To the reader: each result here is what a machine-learned model estimates the named functional would give, not a calculation or measurement. Some random noise has been added.

What does estimated HSE give for the binding energy (positive if they attract) (between neutral defects) of the Te$_\text{O}$–Cr$_\text{Ti}$ pair in rutile (titanium dioxide)? 0.33 eV.
According to estimated r²SCAN, the work of separation (relaxed separated slabs minus the joined interface, per unit area, with the impurity on its preferred side) for a layer of Mo (110) on a substrate of rhombohedral perovskite-structured LaAlO3 (10-14) with carbon at an areal density of 7.4 nm^-2 sandwiched between them (remark: not checked against measurements) equals 1.1 J/m^2.
Note that the estimated HSE E_bind (positive means attraction) for neutral defects for a pair made of an Ag interstitial defect and a Ni interstitial defect in zinc-blende SiGe (chemically ordered alloy) is about 0.7 eV.
When the Sc(Sn)-V(O) associate in cassiterite (tin dioxide) is treated with estimated HSE, the E_bind for neutral pair from neutral constituents (energy released on pairing) is about 2.3 eV.
